| Formula | Space group | Method | Result |
|---|---|---|---|
| FrCs3H4 | I4/mmm | ML-r2SCAN + spin-orbit coupling | conduction spin splitting coefficient α 0.0000 eV Å |
| Au3SnTe3 | R-3 | ML-r2SCAN+rVV10 | width of hyperbolic range 0.000 eV |
| orthorhombic Sr4Mg4Sn4Rh3 intermetallic | Pmma | ML-r²SCAN | unscreened plasma energy of free electrons 2.44 eV |
| tetragonal silver zinc cobalt sulfide AgZn2CoS4 | I-42m | ML-r²SCAN | Young's modulus 66 GPa |
| orthorhombic CoPd3 intermetallic | Imm2 | ML-r²SCAN | size of the spin polarisation at Fermi level 65.2 % |
| NiCuCr4 | C2/m | ML-r²SCAN | states at the Fermi level 0.469 per eV per atom |
| Hf3Zr2Bi10S25 | Pbca | ML-r2SCAN+rVV10 shifted to the HSE06 gap | onset of direct absorption at 10 per μm 2.57 eV |
| tetragonal N1 P1 Sc2 | I-42d | ML-r²SCAN | hole polaron binding 32 meV |
| monoclinic As1 Ni1 O6 P2 | C2/c | ML-r2SCAN+U | hydrostatic bulk modulus 59 GPa |
| hexagonal Ca5Tc2 intermetallic | P6_3/mmc | ML-r²SCAN | cohesive energy 3.03 eV/atom |
| tetragonal lanthanum selenide La3Se4 | P4/nmm | ML-r2SCAN+rVV10 | interband ε2 (0.75 eV) 3.11 |
| tetragonal Mg2Ir3CuGa4 intermetallic | P-4m2 | ML-r²SCAN | Poisson ratio 0.390 |